Approximate values from a learned model for real and hypothetical materials (not first-principles results):

Calculations on TiCuBaSe3 (P2_1/m) with ML-r2SCAN+rVV10 yield an effective mass (holes) of 2.60 mₑ.

Calculations on AgCuFe2Br8 (Pmna) with ML-r2SCAN+U yield an effective mass (holes) of 7.6 mₑ.

Calculations on SrAl2S4 (strontium thioaluminate) (Cccm) with ML-r2SCAN+rVV10 yield an effective mass (holes) of 1.16 mₑ.

Calculations on Sb2H2SeO7 (P212121) with an ML model of a calculation of effective masses (r2SCAN on HSE06's structure, without spin-orbit coupling) yield a mean hole effective mass m_h* of 3.09 mₑ.

With ML-r2SCAN meta-GGA, we obtain for Sr24La6Lu2Hf3GeO44 (P-42m) an effective mass (holes) of 2.79 mₑ.

With ML-r2SCAN meta-GGA, we obtain for La5Sr3Li3O12 (Pm) an effective mass (holes) of 3.04 mₑ.

With ML-r2SCAN+U, we obtain for Fe2CoF9 (C2/m) an effective mass (holes) of 5.8 mₑ.

With ML-r2SCAN+U, we obtain for V2MnBaNa2O8 (P-3) an effective mass (holes) of 9.2 mₑ.